The numbers that follow are not calculations or measurements: all are machine-learned estimates of what the specified method would give. Some random noise has been added.

System: the nearest-neighbour configuration of an interstitial Hf atom and a single Mg atom replacing Be in BeO; functional: surrogate HSE06; pair binding energy (energy of the isolated neutral defects minus that of the neutral pair): 0.7 eV.
In this work, the segregation energy (minimum dopant energy over interface sites minus its energy within the semiconductor) for the WSi2 (MoSi2 type)/Ge(001) interface with Zn at an interstitial site (remark: an idealized interface) at the surrogate r2SCAN level is -1.5 eV.
Our surrogate r2SCAN+rVV10 estimate of the relaxed work of adhesion for the Cu(111)/N-ended tungsten carbide-type TaN(10-12) interface with O at 5.8 atoms per nm² (remark: this method has passed no lab check, and failed one on pairs that react) is 0.6 J/m².
Modelling Si on a host lattice site at the buried interface of HfC-covered Ge(111) (remark: an idealized interface) with surrogate r2SCAN, one finds that the segregation energy (energy change on moving the dopant from inside the semiconductor to its most stable interface site) is 0.1 eV.
Note that the surrogate r2SCAN+rVV10 relaxed work of separation (cost per unit area of detaching the film, with the impurity on the more favourable face) for a layer of Ag(111) on a substrate of N-ended Ta2N(-12-11) (ε-Fe2N structure) with O at an areal density of 10.8 nm^-2 sandwiched between them (remark: this method has passed no lab check, and failed one on pairs that react) is 0.5 J/m².
The surrogate HSE06 binding energy for a pair of adjacent defects in rutile GeO2 comprising substitutional Sc on the Ge site and a single Si atom replacing O (remark: all defects neutral) is 1.2 eV.
System: the TiN(001)/MnP-type PtSi(111) interface after the addition of Mg at 9.0 atoms per nm² (remark: not checked against measurements); functional: surrogate r2SCAN; relaxed separation work (lower of the values for leaving the impurity on the film or on the substrate): 0.74 J/m2.
Density functional theory with surrogate HSE06 puts the binding energy for the Pt-on-Si substitution directly beside the S_i defect in SiGe, ordered as zinc blende (the real alloy is random) (remark: all defects neutral) at 0.7 eV.
Turning to the centre in bixbyite Y2O3 resulting from the capture of one Li atom in an interstitial position by a single Y vacancy, the surrogate HSE06 complex binding energy (sum of the two neutral formation energies minus that of the neutral pair) amounts to 5.83 eV.
Note on an interface holding Mg at 6.2 atoms per nm² between TiN(001) and rhombohedral perovskite-type LaAlO3(11-20) (remark: this method failed a lab check: a work of adhesion's change between two substrates): relaxed interfacial work of separation with surrogate r2SCAN+rVV10 is 1.04 J/m2.
